Machine-learning estimates for possibly hypothetical materials (not first-principles results).

compound; theory; interface dipole Δ [eV]
Ca₃BiN(110)/GeAsSe(001); ML-r²SCAN+rVV10; -2.4
Fm-3m NaI(100) on Cmc21 BaMgF4(010); ML-r²SCAN+rVV10; 0.4
P42/mnm ZnF2(100) on P42/nmc ZrO2(101); ML-r²SCAN+rVV10; 0.7
ScPd₃(111)/SrNiF₆(112̄0); ML-r²SCAN+rVV10; -3.1
Sr₄As₂O(001)/BeSe(110), fit 2; ML-r²SCAN+rVV10; -1.0
Fm-3m ZrC(100) on Pna21 CdP2(100); ML-r²SCAN+rVV10; -0.1
MgPSe₃(0001)/TlBr(110); ML-r²SCAN+rVV10; -0.2
tetragonal PbTiO₃(210)/ZnAs(010); ML-r²SCAN+rVV10; -0.6
R-3m RbSmS2(0001) on I-4 ZnGa2Se4(100); ML-r²SCAN+rVV10; -2.5
Pd₂Si(101̄0)/CuPN₂(101); ML-r²SCAN+rVV10; -0.3
R-3 CaSnF6(01-12) on Pnma CaSnO3(010); ML-r²SCAN+rVV10; 0.8
Fm-3m ZrO2(110) on P-3m1 Pd3P2S8(0001); ML-r²SCAN+rVV10; 0.2
P-4m2 AlInP2(100) [zincblende (110)] on F-43m HfPdSn(110); ML-r²SCAN+rVV10; 0.3
P3121 Te(10-10) on I-42d AgGaTe2(101); ML-r²SCAN+rVV10; -0.3
R-3m Y2C(0001) on P-3m1 Ba3MgNb2O9(0001); ML-r²SCAN+rVV10; 2.8
Pt₂Ge₃(100)/Ca₂Si(001); ML-r²SCAN+rVV10; 2.2
Na₂PtO₂(001)/ZrOS(110); ML-r²SCAN+rVV10; -1.9
rhombohedral BaTiO₃(112̄0)/AgSbF₆(110); ML-r²SCAN+rVV10; -0.9
hexagonal BN(0001)/Ge₄As₂Te₇(0001); ML-r²SCAN+rVV10; -0.2
CaS(100)/ZnSiN₂(010); ML-r²SCAN+rVV10; -1.4
AlP(110)/BaMgF₄(010); ML-r²SCAN+rVV10; 1.9
Hf₃Al₃C₅(0001)/rhombohedral In₂O₃(0001); ML-r²SCAN+rVV10; -0.3
Fm-3m LaMg3(111) on I-42d CdSnP2(100); ML-r²SCAN+rVV10; -1.6
Ba₃TiS₅(001)/SnO₂(100); ML-r²SCAN+rVV10; -1.9